Machine-learning estimates, not calculations

P63/mmc Nd(0001)/P42/mnm MgF2(101) was studied in ML-r2SCAN+rVV10 (remark: this method failed a lab check: work of separation), where its work of separation per unit area equals 0.64 J/m2.
Within ML-r2SCAN+rVV10, Cu(001) on LaAlO3(11−20) (rhombohedral perovskite structure) (remark: this method failed a lab check: a work of adhesion's change between two substrates) is found to have an interface separation energy of 1.19 J/m2.